Estimates for ideal, clean interfaces

film of Sr2Nb2O7(010) on cubic CdS(110)
functional: estimated r2SCAN+rVV10
work of separation: 0.82 J/m²